Estimates, from a fitted model

For each compound: ML-estimated enthalpy of formation [eV per atom]; ML-estimated heat conductivity [W/(m K)]; ML-estimated shear modulus [GPa]
Sr2Mg3Br10 -2.06 0.89 10.1
TiRh2Sn -0.78 6.1 78
Ir2C3 0.29 38.1 126
TiInSi2 -0.38 32.0 74
As0.99Sb0.01 0.00 13.7 31.2
Li7N2Cl -0.77 3.38 34.3
Ba2TeS4 -1.46 0.92 17.8
MgTiF6 -3.71 5.4 40.0
LaGa3 -0.59 22.4 39.4
LiCo1.42Mn0.58O4 -1.69 4.63 61
Li2AgN -0.27 10.1 33.9
Bi0.1Au0.9Br -0.21 0.346 6.6
K3Cd4Cl11 -1.68 0.86 9.4
BiMnO(AsO4) -1.63 1.85 33.3
ClDy3O4 -3.72 4.34 46.8
InGe2 0.05 23.5 19.2
LaAsF8 -3.08 1.47 14.8
calcium metaplumbate -1.99 2.77 58
Al9YPd3 -0.61 28.8 66
CeBr3O9 -0.68 1.65 16.3
KNa2C2S2N5 -0.25 1.82 10.4
LaCu3 -0.15 19.3 24.4
NaSrF3 -3.70 2.86 30.0
SiMo -0.42 24.8 131